## AgZn5Al (C2/c)
ML-r2SCAN meta-GGA results
ε2 at 1 eV excluding the intraband (Drude) term: 57

## Y5Nb (P-62m)
ML-r2SCAN meta-GGA results
ε2 at 1 eV excluding the intraband (Drude) term: 34.8